Machine-learning estimates, not calculations

Co2Al9(001) on tin monoxide (001) | estimated r2SCAN+rVV10 (remark: this method failed a lab check: work of separation) | work of separation: 0.92 J/m²
barium fluoride (110) on tellurium dioxide (110) | estimated r2SCAN+rVV10 | work of separation: 0.31 J/m²
Im-3m W(111) on Im-3m Ta(100) | estimated r2SCAN+rVV10 | work of separation: 5.38 J/m²
Pnnm FeAs2(101) on P4/nmm PrOI(001) | estimated r2SCAN+rVV10 | work of separation: 0.35 J/m²
P6/mmm VB2(10-12) on Fm-3m AgBr(110) | estimated r2SCAN+rVV10 (remark: this method failed a lab check: work of separation) | work of separation: 1.85 J/m²
Pm-3n V3Sn(100) on Pm-3m ScAl3(110) | estimated r2SCAN+rVV10 | work of separation: 3.03 J/m²
hexagonal cobalt(10-11) on copper zinc silicon sulfide (010) | estimated r2SCAN+rVV10 (remark: this method failed a lab check: work of separation) | work of separation: 1.5 J/m²
P4/mmm MnGa(001) on Fm-3m CaO(100) | estimated r2SCAN+rVV10 (remark: this method failed a lab check: work of separation) | work of separation: 1.05 J/m²
Pm-3m ScPd3(111) on Pm-3m ScPt3(111) | estimated r2SCAN+rVV10 | work of separation: 4.25 J/m²
Pnma NdScO3(100) on Pnma SrHfO3(001) | estimated r2SCAN+rVV10 | work of separation: 3.05 J/m²
Fm-3m Cu(100) on Fm-3m SrF2(110) | estimated r2SCAN+rVV10 (remark: this method failed a lab check: work of separation) | work of separation: 0.46 J/m²
Fm-3m YH2(110) on C2/m Nb6C5(110) | estimated r2SCAN+rVV10 | work of separation: 2.42 J/m²
δ-NbN(100) on Co2AlSi2(11-20) | estimated r2SCAN+rVV10 | work of separation: 2.24 J/m²
FeAl6(100) on barium bismuthate (111) | estimated r2SCAN+rVV10 (remark: this method failed a lab check: work of separation) | work of separation: 3.71 J/m²
palladium diantimonide (110) on V3Ge(110) | estimated r2SCAN+rVV10 | work of separation: 3.92 J/m²
Zr5Si3(10-10) on strontium hafnate (010) | estimated r2SCAN+rVV10 (remark: this method failed a lab check: work of separation) | work of separation: 1.91 J/m²
c-BN(100) on RuIn3(001) | estimated r2SCAN+rVV10 | work of separation: 1.46 J/m²
Nb2Se9(010) on nickel oxide (100) | estimated r2SCAN+rVV10 | work of separation: 0.64 J/m²
F-43m YPtSb(110) on Pmn21 Ag3PS4(100) | estimated r2SCAN+rVV10 | work of separation: 1.37 J/m²
bismuth(0001) on palladium thiophosphate (0001) | estimated r2SCAN+rVV10 (remark: this method failed a lab check: work of separation) | work of separation: 0.15 J/m²
bcc tungsten(110) on aluminum antimonide (100) | estimated r2SCAN+rVV10 (remark: this method failed a lab check: work of separation) | work of separation: 3.03 J/m²
Hf2Ge(101) on titanium ditelluride (0001) | estimated r2SCAN+rVV10 | work of separation: 1.17 J/m²
PdCoO2(0001) on indium phosphide (111)A | estimated r2SCAN+rVV10 (remark: this method failed a lab check: work of separation) | work of separation: 3.32 J/m²
AuSn(10-11) on cesium auride (110) | estimated r2SCAN+rVV10 (remark: this method failed a lab check: work of separation) | work of separation: 0.88 J/m²